{"compound": "bilayer CaHI", "method": "ML-r²SCAN+rVV10", "remark": "this method failed a lab check", "work of separation [J/m^2]": 0.229}
{"compound": "CaV2O4", "space_group": "I41/a", "system": "interstitial Ca", "method": "ML-HSE", "remark": "further charges may be stable", "charge-state transition level (+/0) referenced to the VBM [eV]": 2.59}
{"compound": "ordered Al0.5Ga0.5P", "space_group": "P1, triclinic", "system": "native phosphorus interstitial (P_i)", "method": "ML-r²SCAN with HSE06 band edges", "remark": "further charges may be stable", "charge-state transition level (+/0) referenced to the VBM [eV]": 1.01}
{"compound": "amorphous Zn80Se15Ge5 oxide", "method": "ML-r²SCAN+rVV10", "remark": "a learned potential made the glass", "Young's modulus E [GPa]": 80}
{"compound": "ordered Cd0.5Mg0.5GeP2", "space_group": "I-4, tetragonal", "system": "oxygen dopant on a phosphorus site (O_P)", "method": "ML-HSE", "remark": "further charges may be stable", "charge-state transition level (+/0) referenced to the VBM [eV]": 0.73}
{"compound": "Ge49P22S17Te12 glass", "method": "ML-r²SCAN with HSE06's shift", "remark": "a learned potential made the glass; this method failed a lab check", "predicted Tauc optical gap [eV]": 0.42}
{"compound": "ordered Na0.5Li1.5PbO3", "space_group": "C2/m, monoclinic", "method": "ML-HSE", "predicted bandgap [eV]": 2.85}
{"compound": "Zr4Th3Hg2B12", "space_group": "P-3m1, trigonal", "method": "ML-r²SCAN", "E_form [eV atom⁻¹]": -0.78}